Neural-network predictions for possibly hypothetical materials:

Hg0.5Cd0.5S0.625Se0.3125Te0.0625/In0.125Al0.875Sb on GaSb(001) by ML-HSE06 + spin-orbit coupling (remark: this method failed a lab check) => electron barrier from the first layer into the second 1.52 eV
LiIrO4 (lithium iridium oxide) (No. 65), (010)-oriented surface by ML-BEEF-vdW, on RPBE's structures => adsorption energy of C by BEEF-vdW 3.32 eV
LaZn7Mg5 intermetallic (No. 44) by ML-DFT (r2SCAN) => plasma frequency 4.55 eV
ZnRa5K2Sb2O4 (No. 11), (010)-oriented surface by ML-r2SCAN+rVV10 => ionization energy 2.14 eV
Mg7Mn2FeO12 (I41/amd) by ML-r2SCAN+U => hole mass 7.3 m_e
Cs2KIn3F12 (C2/m) by ML-DFT (r2SCAN) => estimated band gap 5.29 eV
InGeAsO6 (No. 149), (0001)-oriented surface, from the bulk band edges by ML-hybrid DFT (HSE06) => ionization energy 8.19 eV
BiGa3O6 (bismuth gallium oxide) (No. 62) by ML-r2SCAN, quasi-harmonic to first order => mean linear thermal expansion at 300 K by r2SCAN 7.6 10⁻⁶/K